Estimates from a network trained on simulations (not simulated directly):

At the ML model of a learned potential level, amorphous Si61Al25Ce14 oxide shows a density of 2.62 g/cm³.
According to ML-HSE06 + spin-orbit coupling, InP/Ga0.3125Al0.6875As, coherently strained to (001)-oriented InAs (remark: this method failed a lab check) has a hole barrier from the first layer into the second of -0.24 eV.